Ga(010) on NaTaO3(120) (orthorhombic perovskite structure); ML-r2SCAN+rVV10 (remark: this method failed a lab check); work of adhesion (lesser of the work of separation and twice the metal surface energy) 0.71 J m⁻²
Au(001) bonded to N-terminated Ti3AlN(001); ML-r2SCAN+rVV10 (remark: this method failed a lab check); work of adhesion (lesser of the work of separation and twice the metal surface energy) 2.78 J m⁻²
Ni(111) bonded to ScB2(10−11); ML-r2SCAN+rVV10 (remark: this method failed a lab check); work of adhesion (lesser of the work of separation and twice the metal surface energy) 3.93 J m⁻²
Ba(110) on Zr-ended CaZrO3(010) (orthorhombic perovskite structure); ML-r2SCAN+rVV10 (remark: this method failed a lab check); work of adhesion (lesser of the work of separation and twice the metal surface energy) 0.80 J m⁻²
Os(0001) bonded to S-terminated Ti2SC(0001); ML-r2SCAN+rVV10 (remark: this method failed a lab check); work of adhesion (lesser of the work of separation and twice the metal surface energy) 2.38 J m⁻²
Rh(001) bonded to CaF2(110); ML-r2SCAN+rVV10 (remark: this method failed a lab check); work of adhesion (lesser of the work of separation and twice the metal surface energy) 0.69 J m⁻²
V(110) bonded to Pt2Si(100); ML-r2SCAN+rVV10 (remark: this method failed a lab check); work of adhesion (lesser of the work of separation and twice the metal surface energy) 4.56 J m⁻²
TiN(001) bonded to AlF3(01−12); ML-r2SCAN+rVV10 (remark: this method failed a lab check); work of adhesion (lesser of the work of separation and twice the metal surface energy) 0.58 J m⁻²
Sb(0001) bonded to ZrSiO4(100); ML-r2SCAN+rVV10 (remark: this method failed a lab check); work of adhesion (lesser of the work of separation and twice the metal surface energy) 0.339 J m⁻²
Sc(0001) bonded to YAlO3(001); ML-r2SCAN+rVV10 (remark: this method failed a lab check); work of adhesion (lesser of the work of separation and twice the metal surface energy) 2.46 J m⁻²
In(101) bonded to Pb-terminated PbTiO3(100); ML-r2SCAN+rVV10 (remark: this method failed a lab check); work of adhesion (lesser of the work of separation and twice the metal surface energy) 0.52 J m⁻²
Rh(001) on MgB-ended MgB2(10−14) (aluminium diboride structure); ML-r2SCAN+rVV10 (remark: this method failed a lab check); work of adhesion (lesser of the work of separation and twice the metal surface energy) 4.26 J m⁻²